{"formula": "C20H24As2Cl2O4S4", "sg": "#2", "xc": "ML-HSE06 hybrid DFT", "estimated band gap [eV]": 3.62}
{"formula": "crystalline Ni3Ti on amorphous ZrO2 with 2 O/nm² between them", "xc": "ML-r2SCAN meta-GGA", "remark": "a learned potential made the glass", "unrelaxed work of separation [J/m²]": 3.93}
{"formula": "Pt2Ir3PdGa4", "sg": "#115", "xc": "ML-r2SCAN meta-GGA", "shear modulus [GPa]": 71}
{"formula": "Ti2TaGe2", "sg": "P4/mbm", "xc": "ML-HSE06 hybrid DFT", "estimated band gap [eV]": 0.00}
{"formula": "Ti(0001) on LiNbO3(11−20) (lithium niobate structure)", "xc": "ML-r2SCAN+rVV10", "remark": "this method failed a lab check", "work of separation [J/m²]": 3.54}
{"formula": "indium orthotantalate (InTaO4)", "sg": "#13", "case": "W(Ta)", "xc": "ML-HSE06 hybrid DFT", "remark": "further charges may be stable", "transition level above valence band (+1/0) [eV]": 3.94}
{"formula": "Si-terminated La2SiO5 (010) (X1 oxyorthosilicate type)/Ru (0001) interface", "xc": "ML-r2SCAN+rVV10 with HSE06 band edges", "electron barrier [eV]": 2.34}
{"formula": "ThHfO4", "sg": "#13", "xc": "ML-HSE06 hybrid DFT", "estimated band gap [eV]": 6.28}
{"formula": "YCuO2", "sg": "#194", "case": "S(O)", "xc": "ML-r2SCAN with HSE06 band edges", "remark": "further charges may be stable", "transition level above valence band (+1/0) [eV]": 0.40}
{"formula": "GaGe amorphous alloy (atomic ratio Ga:Ge = 85:15)", "xc": "an ML model of a learned potential", "density [g/cm³]": 4.75}
{"formula": "Pb(111) on LiNbO3(11−20) (lithium niobate structure)", "xc": "ML-r2SCAN+rVV10 with HSE06 band edges", "electron barrier [eV]": 0.63}
{"formula": "amorphous Ta52Ir42Al6 oxide", "xc": "ML-r2SCAN+rVV10", "remark": "a learned potential made the glass", "formation energy [eV/atom]": -2.47}
{"formula": "BaSrY4Si3O11", "sg": "#1", "xc": "ML-r2SCAN meta-GGA", "hole mass [m_e]": 1.31}
{"formula": "a-Hf21.5W5.1P2.5Lu2.5O68.4", "xc": "ML-r2SCAN with HSE06's shift", "remark": "a learned potential made the glass; this method failed a lab check", "estimated Tauc gap [eV]": 4.28}
{"formula": "Re (0001) contact to single-layer SnO", "xc": "ML-r2SCAN+rVV10 with HSE06 band edges", "remark": "this method failed a lab check", "electron barrier [eV]": 1.59}
{"formula": "NaCa3IrO6", "sg": "R-3c", "case": "(01-12) surface, from the bulk band edges", "xc": "ML-r2SCAN meta-GGA", "ionization energy [eV]": 2.76}
{"formula": "NaCuS2", "sg": "#12", "case": "(100) surface plane", "xc": "ML-r2SCAN meta-GGA", "work function [eV]": 5.47}
{"formula": "Sc10In5Ni6Au4", "sg": "#71", "case": "(103) surface plane", "xc": "ML-DFT-LDA", "work function [eV]": 3.96}
{"formula": "NaV6S8", "sg": "#3", "case": "(001) surface plane", "xc": "ML-r2SCAN meta-GGA", "surface energy [J/m²]": 0.48}
{"formula": "Pt5Si4SnS20", "sg": "#10", "xc": "ML-r2SCAN+rVV10", "estimated band gap [eV]": 1.22}
{"formula": "Hf (0001) contact to single-layer ZrSe2", "xc": "ML-r2SCAN+rVV10", "unrelaxed work of separation [J/m²]": 2.40}
{"formula": "ZrIBr", "sg": "Pnnm", "case": "(101) surface", "xc": "ML-r2SCAN+rVV10", "surface energy [J/m²]": 0.23}
{"formula": "Al3Sc(111) on WO3(001) (monoclinic tungsten trioxide structure)", "xc": "ML-r2SCAN+rVV10", "remark": "this method failed a lab check", "work of separation [J/m²]": 1.68}
{"formula": "La2Fe2InSi3", "sg": "#1", "xc": "ML-r2SCAN meta-GGA", "bulk modulus [GPa]": 82}
{"formula": "WMnPt4", "sg": "#123", "xc": "ML-r2SCAN meta-GGA", "bulk modulus [GPa]": 244}
{"formula": "PtICl", "sg": "P-1", "case": "(-111) surface", "xc": "ML-r2SCAN+rVV10", "surface energy [J/m²]": 0.17}
{"formula": "Sn", "sg": "I41/amd", "case": "dilute La solute", "xc": "ML-r2SCAN meta-GGA", "heat of solution from its element [eV]": -1.61}
{"formula": "K2Ni9O17", "sg": "#2", "case": "Cr(Ni)", "xc": "ML-DD-RSH-CAM", "remark": "further charges may be stable", "transition level above valence band (0/-1) [eV]": 2.06}
{"formula": "Ba6CaZr(BO3)6", "sg": "C222", "case": "Nb on Zr's site", "xc": "ML-r2SCAN with HSE06 band edges", "remark": "further charges may be stable", "transition level above valence band (0/-1) [eV]": 4.41}
{"formula": "a-GePS (atomic ratio Ge:P:S = 43:30:27)", "xc": "ML-r2SCAN+rVV10", "remark": "a learned potential made the glass", "Young's modulus [GPa]": 47.6}
{"formula": "Sc2ZnSi3", "sg": "Fmmm", "xc": "ML-r2SCAN meta-GGA", "estimated band gap [eV]": 0.00}
{"formula": "LaSF (001) contacted by CrO2 (100)", "xc": "ML-r2SCAN+rVV10 with HSE06 band edges", "remark": "this method failed a lab check", "electron barrier [eV]": 1.31}